| formula | symmetry | theory | interband ε2 averaged over 800–2500 nm |
|---|---|---|---|
| triclinic Sc6GeSi2Se3 | P-1 | ML-r2SCAN meta-GGA | 16.9 |